All results below come from a machine-learned surrogate that estimates what the named method would give; none is a calculation or measurement. Some random noise has been added.

We report the ML-estimated r²SCAN segregation energy (final minus initial energy as the dopant leaves the semiconductor interior for the best interface site) for one sulfur atom in an interstitial position at the junction of HfRu and Si(110) (remark: an idealized interface) as -3.3 eV.
Estimated pair binding energy for neutral pair from neutral constituents (> 0 is attractive) for F_i-N_i in magnesium oxide (ML-estimated HSE06): 1.5 eV.
Evaluating the association energy for neutral defects (energy cost of separating the pair) for the (Znᵢ + Naᵢ) complex in zinc telluride (ZnTe) with ML-estimated HSE06 gives 0.82 eV.
In the case of a Nb_i-Sb_Si pair in zinc-blende Si0.5Ge0.5 (F-43m, alloy with ordered site occupancy), the binding energy of the complex for neutral defects (positive if bound) from ML-estimated HSE06 is -0.3 eV.
For reference, the ML-estimated r²SCAN work of separation after relaxation for the Sn(100)/Nb2O5(111) interface with hydrogen at a coverage of 0.20 ML (remark: not checked against measurements) is 0.3 J/m².
With exchange and correlation described by ML-estimated HSE06, the binding energy of the complex (neutral pair from neutral constituents, energy released on pairing) for Ba on Sn's site next to Si on O's site in rutile SnO2 (P42/mnm) is 3.7 eV.
Entry for Al-terminated Nb2AlC(0001) covered first with aluminum at an areal density of 3.2 nm^-2 and then with Bi(0001) (remark: not checked against measurements): ML-estimated r²SCAN relaxed work of separation (cost per unit area of detaching the film, with the impurity on the more favourable face) = about 0.8 J/m².
The value we adopt for the ML-estimated r2SCAN+rVV10 work of separation (relaxed, with the impurity staying on whichever surface gives the lower energy) of the interface between Ta(110) and BaO(110) containing 10.5 magnesium atoms per square nanometre (remark: this method failed a lab check: a work of adhesion's change between two substrates) is 1.5 J/m².
